# A fitted model's guesses for possibly hypothetical materials

| crystal | space group | functional | surface energy [J m-2] |
|---|---|---|---|
| trigonal B24P23Sb(10-10) surface | P31m | ML-r²SCAN+rVV10 | 1.91 |